Machine-learning estimates, not calculations

rutile RuO2(100) on a γ-Sr2GeSe4(100) substrate; estimated r2SCAN+rVV10 (remark: this method failed a lab check: work of separation); work of separation: 0.61 J/m2
tetragonal AlInAs2(001) [zincblende (100)] on a cubic MgAl2O4(100) substrate; estimated r2SCAN+rVV10; work of separation: 1.32 J/m2
orthorhombic ScGe(001) on a tetragonal TaO2(110) substrate; estimated r2SCAN+rVV10; work of separation: 1.68 J/m2
orthorhombic ZnSiN2(010) on a rhombohedral B(01-12) substrate; estimated r2SCAN+rVV10; work of separation: 4.53 J/m2
cubic LuPd(110) on a MAX-phase Ti2AlN(10-10) substrate; estimated r2SCAN+rVV10; work of separation: 1.89 J/m2
C15 ZrW2(110) on a β-Ba2TiO4(10-1) substrate; estimated r2SCAN+rVV10 (remark: this method failed a lab check: work of separation); work of separation: 1.87 J/m2
Im-3m W(100) on I-42d AgAlS2(110); estimated r2SCAN+rVV10 (remark: this method failed a lab check: work of separation); work of separation: 2.73 J/m2
hexagonal Ru(0001) on a tetragonal CuInSe2(101) substrate; estimated r2SCAN+rVV10 (remark: this method failed a lab check: work of separation); work of separation: 2.06 J/m2
P63/mmc Mo2GaC(0001) on P63/mmc Ta2GaC(0001); estimated r2SCAN+rVV10; work of separation: 6.66 J/m2
cubic LaPb3(111) on a hexagonal CdS(10-10) substrate; estimated r2SCAN+rVV10 (remark: this method failed a lab check: work of separation); work of separation: 0.8 J/m2
CuZn(110)–WO3(−101) (monoclinic tungsten trioxide type) interface; estimated r2SCAN+rVV10 (remark: this method failed a lab check: a work of adhesion's change between two substrates); work of separation: 0.83 J/m2
tetragonal Sn(110) on a rhombohedral KSmS2(10-11) substrate; estimated r2SCAN+rVV10 (remark: this method failed a lab check: work of separation); work of separation: 0.49 J/m2
cubic LaNi2(111) on a trigonal La2O3(0001) substrate; estimated r2SCAN+rVV10 (remark: this method failed a lab check: work of separation); work of separation: 1.29 J/m2
δ-NbN(100) on a rhombohedral CsICl2(01-12) substrate; estimated r2SCAN+rVV10 (remark: this method failed a lab check: work of separation); work of separation: 1.16 J/m2
Fm-3m Ir(111) on R-3m RbHoSe2(0001); estimated r2SCAN+rVV10 (remark: this method failed a lab check: work of separation); work of separation: 0.44 J/m2
hexagonal Ru(0001) on a rhombohedral NaBiO3(0001) substrate; estimated r2SCAN+rVV10 (remark: this method failed a lab check: work of separation); work of separation: 3.66 J/m2